Estimated by a model fitted to DFT

When the nearest-neighbour configuration of a single Na atom replacing Zn and one Ta atom in place of a host Zn atom in wurtzite ZnO is calculated with ML-estimated HSE06 (remark: shallow levels aren't counted), the transition level above valence band (+2/+1) is 2.17 eV.

When the Hf_Al-Ni_Al complex in alpha-Al2O3 is calculated with surrogate HSE06 (remark: shallow levels aren't counted), the transition level above valence band (-3/-4) is 7.99 eV.

When the nearest-neighbour configuration of one Bi atom in place of a host C atom and one Mn atom in place of a host C atom in diamond is calculated with estimated HSE06 (remark: shallow levels aren't counted), the 0/-1 charge-state transition energy above the VBM is 4.39 eV.

We ran ML-estimated HSE06 on a complex of a La_B substitution and oxygen replacing a nitrogen atom in zinc-blende BN (remark: shallow levels aren't counted) and found that its (0/-1) level measured from the valence band maximum is 4.85 eV.

When a complex of an extra, interstitial H atom and a Li_i interstitial in wurtzite GaN [P63mc] is calculated with surrogate HSE06 (remark: shallow levels aren't counted), the E(+2/0) − E_VBM is 2.21 eV.

When one Sc atom in place of a host Si atom with Be at a site normally held by Hf as its nearest neighbour in hafnon, HfSiO4 is calculated with surrogate HSE06 (remark: shallow levels aren't counted), the -2/-3 level relative to the VBM is 2.33 eV.

We ran ML-estimated HSE06 on the nearest-neighbour pair of the Fe interstitial and the Fe_i defect in diamond cubic Si [Fd-3m] (remark: shallow levels aren't counted) and found that its E(+1/0) − E_VBM is 0.73 eV.

When a single Cl atom replacing Si in the first coordination shell of the F_C substitutional defect in 4H-SiC is calculated with surrogate HSE06 (remark: shallow levels aren't counted), the transition level above valence band (+3/+2) is 0.57 eV.

We ran ML-estimated HSE06 on the Li_Al-Al_i complex in wurtzite AlN (remark: shallow levels aren't counted) and found that its energy of the +1/0 transition above the valence band top is 4.7 eV.

When the 1NN complex of the Fe-on-Hf substitution with the Y_Hf substitutional defect in monoclinic HfO2 is calculated with ML-estimated HSE06 (remark: shallow levels aren't counted), the transition level for +2/+1 relative to the VBM is 0.06 eV.

When the Ca_La-V_O complex in hexagonal La2O3 [P-3m1] is calculated with ML-predicted HSE06 (remark: shallow levels aren't counted), the (+1/0) level measured from the valence band maximum is 3.97 eV.

We ran ML-HSE06 on substitutional Mo on the Zr site directly beside a vacancy on the Zr sublattice in monoclinic ZrO2 (remark: shallow levels aren't counted) and found that its ε(+1/-2) above the valence band maximum is 1.55 eV.

We ran ML-HSE06 on Mg at a site normally held by Si and an extra N atom between lattice sites on neighbouring sites in β-Si3N4 (remark: shallow levels aren't counted) and found that its ε(+2/+1) referenced to the valence band edge is 0.67 eV.

We ran ML-HSE06 on a nearest-neighbor pair of interstitial sodium and substitutional magnesium on the silicon sublattice in alpha-quartz SiO2 [P3221] (remark: shallow levels aren't counted) and found that its transition level above valence band (+1/0) is 1.46 eV.

When Be at a site normally held by In with the O_i defect as its nearest neighbour in bixbyite In2O3 [Ia-3] is calculated with ML-HSE06 (remark: shallow levels aren't counted), the ε(+1/0) above the valence band maximum is 1.37 eV.

When the As_Zr-H_i complex in HfZrO4 [Pc] (an ordered alloy) is calculated with surrogate HSE06 (remark: shallow levels aren't counted), the 0/-1 charge-state transition energy above the VBM is 4.49 eV.

We ran ML-HSE06 on substitutional N on the O sublattice beside Al replacing a Ga atom in beta-Ga2O3 (remark: shallow levels aren't counted) and found that its 0/-1 ionization level above the VBM is 2.51 eV.

When a single Zr atom replacing Y next to P at a site normally held by Y in bixbyite Y2O3 is calculated with surrogate HSE06 (remark: shallow levels aren't counted), the -1/-2 ionization level above the VBM is 5.02 eV.

When a complex of the C_Mg substitutional defect and N substituting for O at nearest-neighbour separation in MgO [Fm-3m] is calculated with estimated HSE06 (remark: shallow levels aren't counted), the ε(+5/+1) referenced to the valence band edge is 0.73 eV.

When a vacancy left by a missing Sn atom immediately neighbouring B on the Sn sublattice in rutile SnO2 is calculated with ML-estimated HSE06 (remark: shallow levels aren't counted), the -2/-4 level, VBM-referenced is 2.62 eV.

We ran surrogate HSE06 on a nearest-neighbor pair of Y in place of one Zn atom and P substituting for Zn in InGaZnO4 [P2/m] (an ordered alloy) (remark: shallow levels aren't counted) and found that its transition level above valence band (+2/+1) is 2.98 eV.

When the Sc_W-Zn_W complex in bulk 2H-WS2 is calculated with estimated HSE06 (remark: shallow levels aren't counted), the transition level above valence band (0/-1) is 0.03 eV.

We ran ML-predicted HSE06 on C occupying one Al site as a nearest neighbour of a single Sc atom replacing Al in rhombohedral LaAlO3 (remark: shallow levels aren't counted) and found that its +3/+2 level relative to the VBM is 0.29 eV.

We ran ML-predicted HSE06 on a single S atom replacing O as a nearest neighbour of N at an interstitial site in alpha-quartz GeO2 [P3121] (remark: shallow levels aren't counted) and found that its transition level above valence band (+1/0) is 3.02 eV.

When the nearest-neighbour pair of one As atom in place of a host B atom and the Se_As substitutional defect in zinc-blende BAs is calculated with surrogate HSE06 (remark: shallow levels aren't counted), the ε(+2/+1) referenced to the valence band edge is 0.18 eV.

We ran estimated HSE06 on the Ag_W-F_i complex in bulk 2H-WSe2 (remark: shallow levels aren't counted) and found that its transition level above valence band (0/-1) is 0.38 eV.